Q: What does ML-r²SCAN with HSE06 band edges give for MgAu on Ge(001) (remark: this method failed a lab check)?
A: The Ec − EF at the interface is 0.55 eV.

Q: What does ML-r²SCAN+rVV10 with HSE06 band edges give for cubic Ag(100)/triclinic CaGe2O5(10-1) (remark: this method failed a lab check)?
A: The Ec − EF at the interface is 1.62 eV.

Q: What does ML-RPBE give for IrBiNi(100) (P2_1/c)?
A: The CO adsorption energy (RPBE) is -1.28 eV.

Q: What does ML-r²SCAN with HSE06 band edges give for the AlGaN2(10-10)–LaS interface (remark: this method failed a lab check)?
A: The Ec − EF at the interface is 1.54 eV.

Task: estimate the ML-r2SCAN meta-GGA result for ordered Hf1.5Ti0.5N(001) (C2/m).
Answer: work function 4.01 eV

Task: estimate the ML-r2SCAN meta-GGA result for RaBi2F8 (C2/m) (remark: without LO-TO splitting).
Answer: highest optical phonon frequency at Γ 411 cm⁻¹

Q: What does ML-r²SCAN+rVV10 give for ML PtS2 in contact with AuAl2(111)?
A: The Wad (unrelaxed) is 1.14 J/m².

Task: estimate the ML-r²SCAN+rVV10 result for Pt(001) bonded to MoN(10−10) (remark: this method failed a lab check).
Answer: interfacial work of separation 3.27 J/m²